# Learned estimates of DFT results

When YRh2 on top of Si(100), with Te segregation is calculated with ML-DFT-r2SCAN, the specific interfacial energy is -0.39 J/m².

When Er5Ga3 on top of GaN(0001) is calculated with ML-DFT-r2SCAN, the specific interfacial energy is -0.24 J/m².

We ran ML-DFT-r2SCAN on VFe on top of InGaP2(110) and found that its specific interfacial energy is 1.14 J/m².

We ran ML-DFT-r2SCAN on YPt2 on top of β-Ga2O3(-201) and found that its specific interfacial energy is -1.43 J/m².

We ran ML-DFT-r2SCAN on VRh on top of Ge(110) and found that its specific interfacial energy is 0.19 J/m².

When Ti2Pd3 on top of H-terminated diamond(110) is calculated with ML-DFT-r2SCAN, the specific interfacial energy is 0.66 J/m².

When Ni2B on top of AlGaN2(10-10) is calculated with ML-DFT-r2SCAN, the specific interfacial energy is 2.01 J/m².

We ran ML-DFT-r2SCAN on Zr5Pb3 on top of SiGe(100) and found that its specific interfacial energy is -0.18 J/m².

When HfRu on AlAs(001) is calculated with ML-DFT-r2SCAN, the specific interfacial energy is 1.27 J/m².

We ran ML-DFT-r2SCAN on Cr3Si on top of Cd2SeTe(110) and found that its specific interfacial energy is 2.09 J/m².

We ran ML-DFT-r2SCAN on Zr5Pb3 on top of Ga2AsP(001) and found that its specific interfacial energy is -0.50 J/m².

When Ni4B3 on top of O-terminated diamond(110) is calculated with ML-DFT-r2SCAN, the specific interfacial energy is -0.42 J/m².